ZnS(001) contacted by YGa
functional: ML-r2SCAN with HSE06 band edges
remark: this method failed a lab check
electron injection barrier: 0.81 eV

Hf2Ga on AlGaN2(0001)
functional: ML-r2SCAN with HSE06 band edges
remark: this method failed a lab check
electron injection barrier: 0.72 eV

O-terminated diamond(110) contacted by MoNi₃
functional: ML-r2SCAN with HSE06 band edges
remark: this method failed a lab check
electron injection barrier: 3.60 eV

BAs(001) contacted by CuGa₂
functional: ML-r2SCAN with HSE06 band edges
remark: this method failed a lab check
electron injection barrier: 1.34 eV

GaN(0001̄) contacted by ScCu₂Ga
functional: ML-r2SCAN with HSE06 band edges
remark: this method failed a lab check
electron injection barrier: 0.53 eV

c-BN(001) contacted by FeB₄
functional: ML-r2SCAN with HSE06 band edges
remark: this method failed a lab check
electron injection barrier: 2.92 eV

ZnS(001) contacted by ScP
functional: ML-r2SCAN with HSE06 band edges
remark: this method failed a lab check
electron injection barrier: 1.11 eV

Si(111) contacted by Ti₃Pd₅, with B segregation
functional: ML-r2SCAN with HSE06 band edges
remark: this method failed a lab check
electron injection barrier: 0.57 eV

6H-SiC(0001) contacted by LaTe
functional: ML-r2SCAN with HSE06 band edges
remark: this method failed a lab check
electron injection barrier: 0.66 eV

4H-SiC(0001) contacted by Nb₃Ga
functional: ML-r2SCAN with HSE06 band edges
remark: this method failed a lab check
electron injection barrier: 0.92 eV

Si(110) contacted by NbGa₃, with Mg segregation
functional: ML-r2SCAN with HSE06 band edges
remark: this method failed a lab check
electron injection barrier: 0.42 eV

Ti2Cu3 on AlGaN2(000-1)
functional: ML-r2SCAN with HSE06 band edges
remark: this method failed a lab check
electron injection barrier: 1.49 eV

AlN(0001̄) contacted by NiAs₂
functional: ML-r2SCAN with HSE06 band edges
remark: this method failed a lab check
electron injection barrier: 3.04 eV

YZn3 on AlN(000-1)
functional: ML-r2SCAN with HSE06 band edges
remark: this method failed a lab check
electron injection barrier: 2.58 eV

Ge(111) contacted by YSi
functional: ML-r2SCAN with HSE06 band edges
remark: this method failed a lab check
electron injection barrier: 0.47 eV

AlAs(001) contacted by IrTe₂
functional: ML-r2SCAN with HSE06 band edges
remark: this method failed a lab check
electron injection barrier: 1.04 eV